Estimates, from a fitted model

For each compound: ML-estimated elastic constant C11 [GPa]; ML-estimated coefficient of thermal conductivity [W/(m K)]; ML-estimated highest Raman-active frequency [cm-1]; ML-estimated melting point [kelvin]
NiCoMo = 349 24.1 288 1583
Pt$_{0.14}$W$_{0.86}$ = 570 18.8 262 2857
Ba0.74Fe0.18Mg0.08Al1.69Ga0.3O4 = 163 2.67 945 1880
Mo$_{0.95}$Fe$_{0.05}$ = 434 83 278 2582
TlTbS2 = 85 1.30 253 1587
TlSn2Cl5 = 28.3 0.51 244 537
Co$_6$MgTm$_2$Ge$_5$ = 230 17.3 362 1542
LuB$_2$Os$_2$C = 405 18.3 1067 2416
Zr$_{0.8}$Ti$_{0.2}$ (P6/mmm, hexagonal) = 147 16.1 199 1750
Hf$_{0.83}$Y$_{0.17}$O$_{1.909}$ = 371 2.19 788 2507
Sc$_{2.7}$Zr$_{0.4}$F$_{1.3}$ (Pm$\bar{3}$m, cubic) = 148 5.4 365 1588
Co$_{1.71}$Pt$_{0.29}$ = 291 74 273 1698
SnCoNi$_2$ = 200 43.7 232 1360
Fe$_{1.51}$Rh$_{0.49}$ = 203 41.5 275 1652
AlS = 125 11.6 478 1374
Ge2P (P6222) = 126 11.3 307 948
Na$_2$CsI$_3$O$_9$ = 57 0.80 800 734
Li$_{1.884}$Ni$_{0.0338}$Cu$_{0.0046}$O = 169 9.8 616 1472
F$_2$ = 6.3 2.33 1108 78.0
PdRu3 = 453 76 249 2104
Be0.5Mg0.5Te = 66 8.7 434 1419
Nb0.1Mo0.9 = 456 105 281 2686
Ir$_{0.93}$Se$_{1.97}$Te$_{0.03}$ = 180 5.5 263 1516
CS (P6$_3$/mmc, hexagonal) = 9.4 7.7 1464 228
YOs4As12 = 247 3.55 304 1670
LaTa$_{3.68}$S$_{0.32}$Bi$_{12}$ = 110 4.51 195 1116
Cd2Sn = 67 37.8 109 522
Ga$_2$Mg$_2$S$_5$ = 109 3.53 483 1330
Zr$_2$Ge = 232 28.4 267 2481
Ni$_{0.9977}$Au$_{0.0023}$ = 259 170 290 1714
CsKCl$_2$ = 37.9 1.38 144 924